Learned estimates of DFT results (not first-principles results).

We ran ML-r²SCAN and r²SCAN+rVV10 on Cs$_3$Er$_2$I$_9$ [P6$_3$/mmc, no. 194] and found that its high-frequency polarizability α$_∞$ is 70 Å³ per formula unit. We ran ML-DFT-HSE06 on ZrWO$_5$ [C2/c, no. 15] and found that its high-frequency polarizability α$_∞$ is 12.4 Å³ per formula unit. When CsCS$_2$ [P3$_1$21, no. 152] is calculated with ML-DFT-HSE06, the high-frequency polarizability α$_∞$ is 13.8 Å³ per formula unit. When Cu$_2$BeSiS$_4$ [Pmn2$_1$, no. 31] is calculated with ML-DFT-HSE06, the high-frequency polarizability α$_∞$ is 19.7 Å³ per formula unit. When C$_{16}$F$_{12}$ZnBr$_2$O$_4$ [P1, no. 1] is calculated with ML-r²SCAN+rVV10 and HSE06, the high-frequency polarizability α$_∞$ is 29.0 Å³ per formula unit. We ran ML-DFT-HSE06 on Tb$_3$Cu$_3$Sb$_4$ [Cmc2$_1$, no. 36] and found that its high-frequency polarizability α$_∞$ is 42.3 Å³ per formula unit. When Sc$_6$TeS$_{12}$ [R-3, no. 148] is calculated with ML-DFT-r2SCAN, the high-frequency polarizability α$_∞$ is 64.9 Å³ per formula unit. We ran ML-DFT-r2SCAN on Sm$_3$ReO$_8$ [P2$_1$/c, no. 14] and found that its high-frequency polarizability α$_∞$ is 21.1 Å³ per formula unit. When LuAl$_2$Co$_2$SbO$_{12}$ [P1, no. 1] is calculated with ML-DFT-HSE06, the high-frequency polarizability α$_∞$ is 24.2 Å³ per formula unit. When BaYAgTe$_3$ [Cmcm, no. 63] is calculated with ML-r²SCAN and r²SCAN+rVV10, the high-frequency polarizability α$_∞$ is 31.9 Å³ per formula unit. When Ag$_2$CoGaCl$_7$ [Imma, no. 74] is calculated with ML-DFT-HSE06, the high-frequency polarizability α$_∞$ is 27.5 Å³ per formula unit. When LiBiGeO$_4$ [Imma, no. 74] is calculated with ML-DFT-HSE06, the high-frequency polarizability α$_∞$ is 10.4 Å³ per formula unit.